Machine-learning estimates, not calculations

We ran ML-r2SCAN+rVV10 on P2/c MgWO4(010) on Pnma SrY2O4(001) and found that its work of separation is 1.2 J/m².
We ran ML-r2SCAN+rVV10 on Pt(001) on B-ended MgB2(10−14) (aluminium diboride structure) (remark: this method has passed no lab check, and failed one on pairs that react) and found that its work of separation is 4.3 J/m².